formula  symmetry  system  theory  lattice thermal conductivity in 100 nm grains [W/(m K)]
KNNaO5Sm  P4/nmm, No. 129  300 K  ML-DFT (r2SCAN)  1.49